Ti3O3P (space group Cmcm) | ML-DFT (r2SCAN) | ρ(300 K) 67 μΩ·cm
Dy6Co2In (space group Immm) | ML-DFT (r2SCAN) | ρ(300 K) 152 μΩ·cm
SrTb3Si4 (space group Pmm2) | ML-DFT (PBEsol) | ρ(300 K) 37.3 μΩ·cm
Ba4Ga9Ni3Ag8 (space group C2) | ML-DFT (r2SCAN) | ρ(300 K) 63 μΩ·cm
Ca6Pd5Sn (space group I-43d) | ML-DFT (r2SCAN) | ρ(300 K) 32.1 μΩ·cm
LaFe2 (space group Fd-3m) | ML-DFT (PBEsol) | ρ(300 K) 63 μΩ·cm
Zr2Pd9Sn (space group P4/mmm) | ML-DFT (r2SCAN) | ρ(300 K) 22.6 μΩ·cm
CaLaPt2Si2 (space group P-3m1) | ML-DFT (r2SCAN) | ρ(300 K) 32.0 μΩ·cm
Sc2HfSe4 (space group Cmmm) | ML-DFT (r2SCAN) | ρ(300 K) 50 μΩ·cm
NiRh4Ge2 (space group R-3m) | ML-DFT (r2SCAN) | ρ(300 K) 9.4 μΩ·cm
ScIn (space group P6_3/mmc) | ML-PBEsol + SOC | ρ(300 K) 33.9 μΩ·cm
BaCa2N3 (space group P4/nmm) | ML-DFT (r2SCAN) | ρ(300 K) 75 μΩ·cm
anticotunnite Mg2Ge | ML-DFT (r2SCAN) | ρ(300 K) 57 μΩ·cm
Sc4RhZn3 (space group P4/mmm) | ML-DFT (r2SCAN) | ρ(300 K) 24.1 μΩ·cm
Zr2TiPt9 (space group P4/mmm) | ML-DFT (r2SCAN) | ρ(300 K) 17.6 μΩ·cm
ScZn2Al2Ge2 (space group P-6m2) | ML-DFT (r2SCAN) | ρ(300 K) 18.3 μΩ·cm
La2FeBi2Au (space group Fd-3m) | ML-PBEsol + SOC | ρ(300 K) 127 μΩ·cm
Sc5As4S (space group I4/m) | ML-DFT (r2SCAN) | ρ(300 K) 17.2 μΩ·cm
W3CrB2 (space group Fmm2) | ML-PBEsol + SOC | ρ(300 K) 38.0 μΩ·cm
ThSb (space group Fm-3m) | ML-DFT (r2SCAN) | ρ(300 K) 18.9 μΩ·cm
Sr2CuAl (space group R3m) | ML-DFT (PBEsol) | ρ(300 K) 28.0 μΩ·cm
Heusler Co2TaAl | ML-DFT (PBEsol) | ρ(300 K) 28.5 μΩ·cm
Y4Ga12Cu27Si4 (space group R-3m) | ML-DFT (r2SCAN) | ρ(300 K) 25.6 μΩ·cm
Fe6P (space group I-4m2) | ML-DFT (PBEsol) | ρ(300 K) 40.7 μΩ·cm